# Estimates from a network trained on simulations

ML-r2SCAN meta-GGA run on TlAg6Cu6Al11S24 (P1), at 300 K finished: lattice thermal diffusivity α_L = 0.50 mm²/s
ML-r2SCAN meta-GGA run on ZnCrN2O8 (#2), evaluated at temperature T = 300 K finished: lattice thermal diffusivity α_L = 0.77 mm²/s
ML-r2SCAN+rVV10 run on Ra2GaSbO5 (#58), evaluated at temperature T = 300 K finished: lattice thermal diffusivity α_L = 0.83 mm²/s
ML-r2SCAN+rVV10 run on gold lanthanum telluride AuLaTe2 (#121), evaluated at temperature T = 300 K finished: lattice thermal diffusivity α_L = 0.53 mm²/s
ML-r2SCAN+rVV10 run on magnesium beryllium sulfide Mg3BeS4 (#215), evaluated at temperature T = 300 K finished: lattice thermal diffusivity α_L = 13.8 mm²/s
ML-r2SCAN+rVV10 run on MgBeTe2 (P-4m2), at 300 K finished: lattice thermal diffusivity α_L = 14.1 mm²/s
ML-r2SCAN meta-GGA run on Ca2VO3(AsO4) (#8), evaluated at temperature T = 300 K finished: lattice thermal diffusivity α_L = 1.29 mm²/s
ML-r2SCAN meta-GGA run on YCu6SbS2O15 (#160), evaluated at temperature T = 300 K finished: lattice thermal diffusivity α_L = 0.44 mm²/s
ML-r2SCAN meta-GGA run on CoAl3(BO3)4 (#155), evaluated at temperature T = 300 K finished: lattice thermal diffusivity α_L = 9.9 mm²/s
ML-r2SCAN meta-GGA run on Sc2CuO4 (Cmce), at 300 K finished: lattice thermal diffusivity α_L = 3.08 mm²/s
ML-r2SCAN meta-GGA run on Zn3Se2O (#9), evaluated at temperature T = 300 K finished: lattice thermal diffusivity α_L = 4.2 mm²/s
ML-r2SCAN meta-GGA run on Ca2NdTaO6 (Pc), at 300 K finished: lattice thermal diffusivity α_L = 0.66 mm²/s